None of the values below was calculated or measured; each is a machine-learned estimate of what the named method would yield. Some random noise has been added.

The entry for a vacancy with one Ga and one B on neighbouring lattice sites in diamond-cubic Ge (Fd-3m) records the ML-HSE total binding energy (fully separated minus clustered, neutral charge states throughout) as 0.8 eV.
The total vacancy-dopant binding energy obtained with ML-HSE for the vacancy-centred BZnV cluster in diamond-cubic Ge (Fd-3m) (remark: all defects neutral) is 0.9 eV.
Checked the ML-r²SCAN segregation energy (best interface site versus semiconductor bulk, negative values favour pile-up) for the Y0.9Hf0.1O1.55/SiGe3(001) interface with substitutional carbon on the Si site (remark: an idealized interface; a learned potential made the glass) and got -1.27 eV.
The interstitial binding energy (relative to the existing neutral cluster and a distant neutral interstitial, positive if bound) that ML-HSE assigns to the complex formed when an extra boron atom between lattice sites joins a vacant site bordered by four Bi in substitutional positions in germanium is about 1.5 eV.
In the ML-HSE description of the complex formed when an interstitial tantalum atom joins the vacancy-dopant cluster Al3V in diamond cubic Si (Fd-3m), the attachment energy (one extra neutral interstitial joining a neutral cluster, positive if bound) is about 2.2 eV.
In the case of Nb-terminated Nb2AlC(0001) (211 MAX structure) coated with tin(100), with 8.0 atoms/nm² of sulfur at the boundary (remark: not checked against measurements), the interfacial work of separation from ML-r²SCAN is 0.2 J m-2.
Within the ML-r2SCAN+rVV10 approximation, the separation energy per unit area (after relaxation, impurity kept on the side that minimizes the energy) for the nickel(111)/gallium oxide (0001) (corundum structure) interface with hydrogen at a coverage of 0.54 ML (remark: this method failed a lab check: a work of adhesion's change between two substrates) takes the value 1.2 J m-2.
Estimated neutral-pair binding energy for the Sb_Se substitutional defect and substitutional nickel on the W site on neighbouring sites in single-layer tungsten diselenide (ML-HSE): 0.66 eV.
What does ML-r2SCAN+rVV10 give for the interfacial work of separation of the titanium nitride (001)/hafnium oxide (100) (polar orthorhombic hafnia structure) boundary decorated with fluorine at an areal density of 7.1 nm^-2 (remark: this method failed a lab check: a work of adhesion's change between two substrates)? 1.3 J m-2.
Here the relaxed separation energy per unit area for the interface between osmium(0001) and tantalum hemicarbide (01-12) (anti-CdI2 structure) containing phosphorus at 14.4 atoms per nm² (remark: not checked against measurements) is given by ML-r²SCAN as 2.89 J m-2.
